These calculated values have been blurred a little, so none is exact

Crystal  Space group  Case  Theory  Remark  (-4/-5) defect level above the top of the valence band [eV]
hafnium oxide HfO2  Pca21, no. 29  Zr-Ta pair (Zr_Hf–Ta_Hf)  approximate HSE06  some electrons of Ta_Hf–Zr_Hf(-4) may be the host's own; some electrons of Ta_Hf–Zr_Hf(-5) may be the host's own; Ta_Hf–Zr_Hf(-5) may not be converged  5.69